Estimates for ideal, clean interfaces

Q: What does ML-predicted r2SCAN+rVV10 give for the cubic Cu3Au(111)/fcc Pd(111) interface?
A: The work of separation W_sep is 3.8 J m-2.

Task: estimate the ML-predicted r2SCAN+rVV10 result for Cu(001)/ε-TaN-structured TaN(11−20) (remark: this method has passed no lab check, and failed one on pairs that react).
Answer: work of separation W_sep 2.1 J m-2

Task: estimate the ML-predicted r2SCAN+rVV10 result for the hexagonal SrAg5(10-10)/orthorhombic Pt2Ge3(100) interface.
Answer: work of separation W_sep 2 J m-2

Q: What does ML-predicted r2SCAN+rVV10 give for the α-Ti3SiC2(0001)/trigonal Li2CeP2(0001) interface (remark: this method failed a lab check: work of separation)?
A: The work of separation W_sep is 2.4 J m-2.

Task: estimate the ML-predicted r2SCAN+rVV10 result for Pm-3m LaZn(110) on Pm-3n Nb3Ge(100).
Answer: work of separation W_sep 2.7 J m-2

Q: What does ML-predicted r2SCAN+rVV10 give for the cubic ZrRh3(111)/orthorhombic FeP2(010) interface (remark: this method failed a lab check: work of separation)?
A: The work of separation W_sep is 4.5 J m-2.

Task: estimate the ML-predicted r2SCAN+rVV10 result for the bcc Cs(100)/body-centered tetragonal In(110) interface.
Answer: work of separation W_sep 0.8 J m-2

Task: estimate the ML-predicted r2SCAN+rVV10 result for the cubic ThN(111)/ilmenite-type CaSnO3(0001) interface (remark: this method failed a lab check: work of separation).
Answer: work of separation W_sep 3.7 J m-2

Q: What does ML-predicted r2SCAN+rVV10 give for the cubic TmAu(100)/tetragonal ZrAl3(001) interface?
A: The work of separation W_sep is 2.8 J m-2.

Task: estimate the ML-predicted r2SCAN+rVV10 result for Fm-3m PbTe(100) on Pnma Ca2Ge(100).
Answer: work of separation W_sep 0.8 J m-2

Q: What does ML-predicted r2SCAN+rVV10 give for the tetragonal Mn2Au(001)/CsCl-type HoHg(100) interface?
A: The work of separation W_sep is 2.8 J m-2.

Q: What does ML-predicted r2SCAN+rVV10 give for F-43m GaAs(111)B on P63/mmc YSF(0001)?
A: The work of separation W_sep is 0.7 J m-2.